Surrogate-model predictions

MoB(001) on LuNbO4(22-1)
functional: estimated r2SCAN+rVV10
remark: this method failed a lab check: work of separation
separation work: 1.2 J/m2